{"compound": "hexagonal TiPd₂Te₂S₂", "space_group": "P6₃/mmc", "method": "ML-r²SCAN", "formation energy [eV per atom]": -0.64}
{"compound": "orthorhombic CuZn₂AlSe₄(110) surface", "space_group": "Pmn2₁", "system": "from the bulk band edges", "method": "ML-HSE", "ionization potential [eV]": 5.95}
{"compound": "orthorhombic ordered Nb₂W₀.₅Mo₀.₅(201) surface", "space_group": "Cmmm", "method": "ML-GGA-PBEsol", "work function [eV]": 4.37}
{"compound": "β-Ga₁.₇₅In₀.₂₅O₃–β-AlGa₀.₇₅In₀.₂₅O₃ heterointerface (substrate: β-In₂O₃(001))", "method": "an ML model of a dielectric-dependent hybrid+SOC", "remark": "this method failed a lab check", "electron barrier from the first layer into the second [eV]": 0.56}
{"compound": "trigonal NaGaSbH", "space_group": "P3m1", "method": "ML-r²SCAN", "formation energy [eV per atom]": -0.33}
{"compound": "MgCo2V2O8", "space_group": "C2/m", "method": "ML-r2SCAN+U", "estimated band gap [eV]": 2.64}
{"compound": "amorphous Si62Ti38 oxide", "method": "ML-r²SCAN", "remark": "a learned potential made the glass", "formation energy [eV/atom]": -2.94}
{"compound": "KCsTe", "space_group": "P4/nmm", "system": "Cs migration by the interstitial mechanism, charge: 1, path: the easiest", "method": "ML-r2SCAN+rVV10 on a learned potential's paths", "migration barrier [eV]": 0.17}
{"compound": "rhombohedral BaNiCuH₆", "space_group": "R3", "method": "ML-r²SCAN", "electronic permittivity by r2SCAN": 6.94}
{"compound": "SrZrN₂(10-14) [R-3m] with an OsSi(110) [P2₁3] overlayer", "method": "ML-r2SCAN+rVV10 with HSE06 band edges", "valence offset (film less substrate) [eV]": 1.15}
{"compound": "rhombohedral Zn₃BN₃", "space_group": "R-3", "method": "ML-r²SCAN", "estimated band gap [eV]": 1.13}
{"compound": "triclinic CsTlVS₃", "space_group": "P-1", "method": "ML-r²SCAN", "electronic permittivity": 5.37}
{"compound": "amorphous Ge10Se57Sn33", "method": "ML-r2SCAN+rVV10", "remark": "a learned potential made the glass", "formation energy [eV/atom]": -0.28}
{"compound": "interface between LaSi and SiO₂", "method": "ML-r²SCAN", "remark": "a learned potential made the glass", "unrelaxed work of separation [J/m²]": 2.03}
{"compound": "monoclinic SrSe₂F₁₀", "space_group": "C2/c", "method": "ML-r2SCAN and r2SCAN+rVV10", "static dielectric constant": 7.4}
{"compound": "a-S-Sb-Ga (23 at.% Sb and 13 at.% Ga, balance S)", "method": "ML-r2SCAN+D3", "remark": "a learned potential made the glass", "estimated gap without tail states [eV]": 1.68}
{"compound": "Al35VN36", "space_group": "P3m1", "method": "ML-r²SCAN", "estimated band gap [eV]": 1.37}
{"compound": "orthorhombic magnesium metavanadate(010) surface", "space_group": "Pbcn", "method": "ML-r2SCAN+rVV10", "ionization potential [eV]": 8.31}
{"compound": "rhombohedral LiAg₂SbCl₆", "space_group": "R3", "method": "ML-r2SCAN+rVV10", "hole mass [m_e]": 2.72}
{"compound": "ZnP2", "space_group": "P43212", "system": "Ge on P's site", "method": "ML-r2SCAN with HSE06 band edges", "remark": "further charges may be stable", "transition level above valence band (0/-1) [eV]": 0.87}
{"compound": "Mn7Cr2Fe8Ni6", "space_group": "R-3m", "method": "ML-GGA-PBEsol", "resistivity at 300 K [μΩ cm]": 46.1}
{"compound": "tetragonal Pb₃Hf₂O₇", "space_group": "I4/mmm", "method": "ML-HSE", "electronic permittivity": 5.66}
{"compound": "LiInTeS", "space_group": "Cc", "system": "(010) surface, from the bulk band edges", "method": "ML-HSE", "ionization potential [eV]": 6.18}
{"compound": "triclinic TlGaO₃(100) surface", "space_group": "P-1", "method": "ML-r2SCAN+D4", "surface energy [J/m²]": 0.80}